Approximate values from a learned model for known or invented materials

When amorphous Hf73Al23Si4 oxynitride with 50% N is calculated with ML-DFT-r2SCAN (remark: a learned potential made the glass), the DC dielectric constant is 20.8.